Estimates, from a fitted model

For each compound: ML-estimated thermal conductivity [W/m·K]; ML-estimated shear modulus G [GPa]
Sc₃Y₅S₁₂ 1.86 35.3
Zr₂Zn₃S₇ 1.58 26.0
Mg₁.₆Pt₀.₄Si 29.0 55
cubic Ho₃VO₇ (#225) 1.43 72
Lu2SiNiN4 6.2 92
K₂Mg₃O₄ 4.31 47.1
La2Ir2O7 3.16 66
Nd₂Ge₂O₇ 2.21 56
LiCuF3 2.55 32.1
V₄GeS₄ 2.68 57
Tl₀.₈₅Cs₀.₁₅HoAs₂ 3.28 30.5
MgSb 2.90 23.4
Si₂.₉₈Ge₀.₀₂N₃.₇₁O₀.₂₂ 32.5 121
cubic K₀.₂Cs₀.₈Br (#225) 0.78 7.1
Cd0.8Sr0.2F2 1.54 30.3
Li₂In₄S₇ 2.22 23.7
Rb4Ti3Rh9 17.0 23.4
rhombohedral HoF₀.₁₂I₂.₈₈ (#148) 0.71 8.7
KCdSn₂P₃ 1.35 20.4
Ba₂O 5.4 6.1
NbInS4 1.66 22.7
Ca₄Sc₃GdO₁₀ 2.00 71
Mg2GeS4 (Pnma) 2.05 29.3
Ca3GaAs3 1.81 30.7